Throughout this document, values are a machine-learned model's estimates of what the named functional would produce, not calculations or measurements. Some random noise has been added.

Q: What is the ML-estimated HSE06 neutral complex binding energy for the nearest-neighbour configuration of the Y-on-Mo substitution and Al occupying one Mo site in monolayer MoS2? A: 0.9 eV.
We report the ML-estimated r2SCAN best-site segregation energy (interface minus semiconductor interior) for interstitial Al at the junction of NbCo2Ga and Si(001) (remark: an idealized interface) as -1.73 eV.
Applied to the In2TeV cluster in germanium, ML-estimated HSE06 gives the total binding energy (neutral cluster relative to all its separate neutral parts, positive if bound) as 4.4 eV.
Within the ML-estimated r2SCAN approximation, the interfacial work of separation (both surfaces relaxed, impurity retained by the one that binds it more strongly) for an interface holding 8.2e14 atoms/cm² of F between Sn(100) and TiSi2(010) (C54 structure) (remark: not checked against measurements) takes the value 0.1 J/m2.
